Machine-learning estimates, not calculations

ML-estimated r2SCAN+rVV10 run on rhombohedral RbHoSe2(10-14) with an orthorhombic CsS(011) overlayer finished: work of separation (WoS) = 0.3 J m⁻²
ML-estimated r2SCAN+rVV10 run on P-31c Ti3O(0001) on Pmmn Cu3Ge(100) finished: work of separation (WoS) = 3.86 J m⁻²
ML-estimated r2SCAN+rVV10 run on B2 TmTl(110) with a cubic YPd3(111) overlayer finished: work of separation (WoS) = 2.68 J m⁻²
ML-estimated r2SCAN+rVV10 run on fcc Cu(110) with an orthorhombic ScGe(111) overlayer finished: work of separation (WoS) = 2.35 J m⁻²
ML-estimated r2SCAN+rVV10 run on M-GdNbO4(010) with a monoclinic YTaO4(010) overlayer finished: work of separation (WoS) = 2.09 J m⁻²
ML-estimated r2SCAN+rVV10 run on trigonal MgAl2C2(0001) with an orthorhombic P(010) overlayer finished: work of separation (WoS) = 0.75 J m⁻²
ML-estimated r2SCAN+rVV10 run on trigonal CuScS2(11-20) with a chalcopyrite-type ZnSnSb2(100) overlayer finished: work of separation (WoS) = 0.58 J m⁻²
ML-estimated r2SCAN+rVV10 run on hexagonal GaN(0001)A with a hexagonal GaS(0001) overlayer finished: work of separation (WoS) = 0.76 J m⁻²
ML-estimated r2SCAN+rVV10 run on α-CaF2(111) with an orthorhombic KO(111) overlayer finished: work of separation (WoS) = 0.25 J m⁻²
ML-estimated r2SCAN+rVV10 run on monoclinic YNbO4(22-1) with a cubic TiW(111) [bcc (111)] overlayer (remark: this method failed a lab check: work of separation) finished: work of separation (WoS) = 2.36 J m⁻²
ML-estimated r2SCAN+rVV10 run on wurtzite-stannite Cu2HgSiS4(110) with a cubic ZrN(100) overlayer (remark: this method failed a lab check: work of separation) finished: work of separation (WoS) = 1.19 J m⁻²
ML-estimated r2SCAN+rVV10 run on cubic V3Ge(111) with a tetragonal NbP(001) overlayer finished: work of separation (WoS) = 4.81 J m⁻²